Machine-learning estimates, not calculations

surrogate HSE06 predicts that substitutional germanium on the indium site complexed with substitutional sodium on the indium site (Ge_In–Na_In) in bixbyite In₂O₃ has a binding energy (positive if they attract) (Ge_In(+1) + Na_In(-2) → Ge_In–Na_In(-1)) of 1 eV. ML-HSE06 predicts that Sn on Hf's site next to interstitial Co in monoclinic HfO2 in P21/c has a binding energy (positive if they attract) (between neutral defects) of 0.31 eV. ML-HSE06 gives substitutional magnesium on the carbon site complexed with substitutional oxygen on the carbon site (Mg_C–O_C) in 4H-SiC a binding energy (positive if they attract) (Fermi level at the conduction band's bottom) of 1.45 eV. ML-estimated HSE06 gives substitutional iron on the gallium site complexed with substitutional phosphorus on the gallium site (Fe_Ga–P_Ga) in α-GaN a binding energy (positive if they attract) (Fe_Ga(-1) + P_Ga(+2) → Fe_Ga–P_Ga(+1)) of 1.17 eV.